Rough figures, taken from calculations and perturbed at random.

If approximate r2SCAN (VASP, relaxed) is used for Al_Si at the a-Ti₀.₆₂Si₀.₃₈/Si contact (sample 1, plane 2, site 3, neighbours: 1 Ti, 4 Si), the resulting segregation energy relative to the bulk is about -0.90 eV.
For the vacancy formation energy (VFE) of vacancy-assisted diffusion of substitutional indium on molybdenum sites in bcc molybdenum, approximate DFT-r2SCAN yields 3.27 eV.
Question: For vacancy-assisted diffusion of substitutional germanium on ruthenium sites in hcp elemental ruthenium, what is the Eb (solute–vacancy, positive = attractive) in approximate DFT-r2SCAN? Answer: 0.47 eV.
Modelling interstitial nitrogen diffusion in rhombohedral yttrium oxide fluoride (charge state -3) (remark: In r2SCAN a form with the displaced host atom further from the guest, or the host further rearranged, lies up to 0.5 eV below the lowest compact form; In r2SCAN the search met a form with two or more host atoms on other elements' sites, 1.3 eV under the path's top) with approximate DFT-r2SCAN, one finds that the three-dimensional diffusion barrier (upper limit) is 3.1 eV.
The approximate DFT-HSE06 partitioning energy (bulk Si₀.₅Ge₀.₅ minus bulk Si) for B substituting for Ge or Si at the Si₀.₅Ge₀.₅/Si(111) heterointerface (incorporated dose: 1.95x10^14 at/cm2) (remark: the alloy is an ordered stand-in) is about -0.35 eV.
In this work, the vacancy formation energy (VFE) for vacancy-assisted diffusion of substitutional ruthenium on platinum sites in fcc platinum (remark: The final single points moved r2SCAN's barrier by -0.27 eV, so it depends on the k-points, or on which electronic state a run finds) at the approximate DFT-r2SCAN level is 1.0 eV.
With approximate r2SCAN+rVV10, the work of separation per unit area for MgAl₂O₄(100) grown on NdS₂(100) is 2.29 J m-2.
The metastable (0/-) charge transition level above the VBM that approximate DFT-r2SCAN assigns to substitutional zirconium on the silicon site neighboring a potassium interstitial (Zr_Si–Kᵢ) in alpha-quartz silicon(IV) oxide (remark: the host may rearrange around Zr_Si–K_i(-1); Zr_Si–K_i(-1) may not be converged) is about 5.85 eV.
For a system consisting of substitutional sulfur on the oxygen site neighboring a nitrogen interstitial (S_O–Nᵢ) in monoclinic hafnium dioxide (P2₁/c, #14) (remark: S_O–N_i(+1) can rearrange into a lower defect; S_O–N_i can rearrange into a lower defect; a level of S_O–N_i may be missing), the approximate DFT-r2SCAN metastable (2+/+) charge transition level above the VBM is 1.0 eV.
For substitutional phosphorus on the silicon site neighboring an oxygen interstitial (P_Si–Oᵢ) in beta-trisilicon tetranitride (remark: the host may rearrange around P_Si–O_i(-3)), we find the approximate DFT-HSE06 (-/3-) charge transition level below the CBM to be about 0.54 eV.
If you need the maximum saddle-point energy of jumps in which the solute moves for vacancy-assisted diffusion of substitutional carbon on nitrogen sites in orthorhombic disilicon dinitride oxide (charge state 0), approximate DFT-HSE06 gives about 4.4 eV.
The approximate DFT-r2SCAN functional places the (+/0) charge transition level above the VBM for substitutional magnesium on the hafnium site neighboring substitutional zirconium on the hafnium site (Mg_Hf–Zr_Hf) in hafnium dioxide (Pca2₁, #29) (remark: the host may rearrange around Mg_Hf–Zr_Hf(+1)) at -0.21 eV.
In the approximate DFT-r2SCAN description of In substituting for Ge or Si at the Si₀.₅Ge₀.₅/Si(001) heterointerface (incorporated dose: 0.84x10^14 at/cm2) (remark: the alloy is an ordered stand-in), the E_seg (from bulk Si) is -0.24 eV.
For 3C-SiC with an a-Hf₀.₈Ti₀.₂O₁.₄₅N₀.₃₆ overlayer (remark: a learned potential made the glass; this method failed its lab check), the valence band offset of 3C-SiC with respect to Hf₀.₈Ti₀.₂O₁.₄₅N₀.₃₆ at the approximate r2SCAN with hybrid band edges level of theory is about 0.2 eV.
According to approximate DFT-HSE06, the metastable (2-/3-) charge transition level above the VBM for substitutional carbon on the oxygen site neighboring a fluorine interstitial (C_O–Fᵢ) in monoclinic zirconium oxide (remark: C_O–F_i can rearrange into a lower defect) equals about 2.40 eV.
Modelling the BiTeCl/phosphorene vdW heterojunction (remark: unreliable, as it has next to no gap) with approximate r2SCAN+rVV10 with HSE06 band edges, one finds that the conduction band offset of BiTeCl with respect to phosphorene is about -1.81 eV.
As for F-43m CdS(110) on P-43n Ag3PO4(110), the work of separation per unit area with approximate r2SCAN+rVV10 comes out at about 1.33 J m-2.
